Estimated by a model fitted to DFT

## monoclinic ZrO2, nearest-neighbor pair of a chromium interstitial and a vacant oxygen site
surrogate HSE06 results
charge-conserving binding energy for v_O(0) + Cr_i(0) → v_O–Cr_i(0): 1.27 eV

## θ-Al2O3, C substituting for Al with Be occupying one Al site as its nearest neighbour
estimated HSE06 results
binding energy (Fermi level at mid-gap): 0.78 eV

## monoclinic HfO2, C atom occupying a Hf site paired with interstitial Be
estimated HSE06 results
remark: shallow levels aren't counted
-3/-4 thermodynamic level (from VBM): 5.22 eV

## A-type La2O3, nearest-neighbor pair of Ca on the La site and B substituting for La
ML-HSE06 results
remark: shallow levels aren't counted
ε(+2/+1) referenced to the valence band edge: 0.59 eV

## silicon, extra, interstitial carbon atom paired with a copper interstitial
ML-estimated HSE06 results
remark: shallow levels aren't counted
thermodynamic charge transition level (+1/0) from the valence band: 0.45 eV

## Hf0.5Zr0.5O2 in hafnia's polar orthorhombic form, with Hf and Zr in alternate (001) planes, interstitial Si atoms carrying total charge 0
ML-estimated r2SCAN results
migration energy: 1.29 eV

## bixbyite In2O3, substitutional Mg on the In sublattice next to a Li_i interstitial
estimated HSE06 results
remark: shallow levels aren't counted
transition level above valence band (+1/0): 0.37 eV

## wurtzite AlN, complex of an As_N substitution and a Fe atom occupying an Al site
ML-HSE06 results
defect-pair binding energy for As_N(+3) + Fe_Al(+1) → As_N–Fe_Al(+4): 0.92 eV

## α-quartz SiO2, O occupying one Si site adjacent to the K interstitial
surrogate HSE06 results
complex binding energy with E_F at the valence band's top: -0.44 eV

## 3C-SiC, Ag replacing a C atom paired with an O_Si substitution
ML-estimated HSE06 results
reaction energy gain for Ag_C(+1) + O_Si(+1) → Ag_C–O_Si(+2): 2.94 eV

## anatase (TiO$_2$), interstitial vanadium paired with interstitial Mn
ML-predicted HSE results
remark: shallow levels aren't counted
E(3+/2+) - E$_{VBM}$: 2.76 eV

## diamond-cubic Ge in Fd-3m, nearest-neighbour pair of N on the Ge sublattice and the Li_Ge substitutional defect
ML-estimated HSE06 results
remark: shallow levels aren't counted
thermodynamic 0/-2 level above the valence band: 0.3 eV

## orthorhombic Si2N2O, first-neighbour pair formed by Te on the O sublattice and Cl on the N sublattice
surrogate HSE06 results
remark: shallow levels aren't counted
+3/+2 charge-state transition energy above the VBM: 0.04 eV

## 2H-WSe2, Al on W's site next to Ta on W's site
ML-predicted HSE06 results
energy released by the reaction Al_W(0) + Ta_W(-1) → Al_W–Ta_W(-1): 0.11 eV

## zinc-blende InP in F-43m, nearest-neighbour configuration of a single Cr interstitial and Cd occupying one In site
estimated HSE06 results
energy released by the reaction Cd_In(-1) + Cr_i(+2) → Cd_In–Cr_i(+1): 0.91 eV

## bulk 2H-MoS2, nearest-neighbor pair of a Li_i interstitial and a chromium atom at an interstitial site
ML-predicted HSE06 results
remark: shallow levels aren't counted
ε(+3/+2) − E_V: 0.38 eV

## cubic diamond (C), 1NN complex of the Ni interstitial with the Si_C substitutional defect
ML-HSE06 results
remark: shallow levels aren't counted
+1/0 thermodynamic level (from VBM): 2.17 eV

## ZnSe, Sc on the Zn site paired with a Zn vacancy in the -1 charge state, zinc-blende
estimated r2SCAN results
migration barrier: 1.47 eV

## β-Si3N4, nearest-neighbour configuration of one Zn atom in place of a host Si atom and Sr at a site normally held by Si
surrogate HSE06 results
remark: shallow levels aren't counted
+1/0 level below the conduction band minimum: 5.1 eV

## GaSb in F-43m, vacancy-mediated Sn diffusion, zinc-blende, on Ga's site, paired with a vacancy of Ga, charge 0
surrogate r2SCAN results
migration barrier: 1.68 eV

## InGaZnO4 in P2/m, one Re atom in place of a host Zn atom with F occupying one O site as its nearest neighbour, an ordered alloy
ML-predicted HSE06 results
remark: shallow levels aren't counted
+4/+3 charge-state transition energy above the VBM: 1.27 eV

## Cu2O in Pn-3m, Ge at a Cu site paired with a Li atom occupying a Cu site
ML-HSE06 results
remark: shallow levels aren't counted
thermodynamic 0/-1 level above the valence band: 1.91 eV

## beta-Ga2O3, substitutional Ta on the Ga sublattice beside a Sn_Ga substitution
ML-predicted HSE06 results
binding energy (positive if they attract) (Sn_Ga(+1) + Ta_Ga(+1) → Sn_Ga–Ta_Ga(+2)): -0.35 eV

## rhombohedral LaAlO3 in R-3c, As_Al substitutional defect immediately neighbouring Fe on the La sublattice
ML-estimated HSE06 results
binding energy of the +1 complex: 0.64 eV

## zinc-blende BAs, one I atom in place of a host As atom with Sn on the B sublattice as its nearest neighbour
surrogate HSE06 results
remark: shallow levels aren't counted
transition level above valence band (+1/0): 1.74 eV

## tetragonal GeO2, Cu on Ge's site next to interstitial H
ML-HSE06 results
remark: shallow levels aren't counted
thermodynamic 0/-1 level above the valence band: 1.1 eV

## tetragonal SrTiO3 in I4/mcm, Al on Ti's site next to Hf on Sr's site
ML-predicted HSE06 results
binding energy for E_F pinned at the conduction band's bottom: 0 eV

## rutile SnO2 in P42/mnm, F_O-Si_Sn pair
ML-predicted HSE06 results
binding energy in the neutral charge state: 0.43 eV

## zinc-blende SiGe in F-43m, one Ga atom in place of a host Si atom directly beside one N atom in an interstitial position, an ordered alloy
ML-predicted HSE06 results
binding energy of the neutral pair: 0.73 eV